# Values estimated by a neural network for known or invented materials

[ML-r2SCAN+U] CuSbTe4 [I41/a]: G = 14.2 GPa